Surrogate-model predictions

ML-r2SCAN+rVV10 run on hexagonal Pt2Ge(10-10) on orthorhombic Pd2B(101) finished: work of separation = 3.23 J/m²
ML-r2SCAN+rVV10 run on Im-3m Na(100) on R-3m RbHoSe2(10-11) (remark: this method failed a lab check: work of separation) finished: work of separation = 0.51 J/m²
ML-r2SCAN+rVV10 run on tetragonal FePd(001) on orthorhombic CaZrO3(010) (remark: this method failed a lab check: work of separation) finished: work of separation = 2.25 J/m²
ML-r2SCAN+rVV10 run on bcc Nb(100) on cubic BAs(100) (remark: this method failed a lab check: work of separation) finished: work of separation = 4.31 J/m²
ML-r2SCAN+rVV10 run on P21/m HfSe3(10-1) on R-3m CdCl2(0001) finished: work of separation = 0.24 J/m²
ML-r2SCAN+rVV10 run on rhombohedral SbI3(0001) on orthorhombic AgCu2PS4(010) finished: work of separation = 0.28 J/m²
ML-r2SCAN+rVV10 run on hexagonal WN(0001) on rutile RuO2(100) finished: work of separation = 4.83 J/m²
ML-r2SCAN+rVV10 run on triclinic CaGe2O5(010) on tetragonal SnO(001) finished: work of separation = 0.41 J/m²
ML-r2SCAN+rVV10 run on rhombohedral TlBiTe2(0001) on cubic AlAs(111)A finished: work of separation = 0.38 J/m²
ML-r2SCAN+rVV10 run on hexagonal SrAg5(0001) on cubic TlBr(110) (remark: this method failed a lab check: work of separation) finished: work of separation = 0.79 J/m²
ML-r2SCAN+rVV10 run on cubic HfN(100) on cubic YSb(100) finished: work of separation = 1.36 J/m²
ML-r2SCAN+rVV10 run on R-3 ZnPdF6(0001) on Pnma PbBr2(001) finished: work of separation = 0.81 J/m²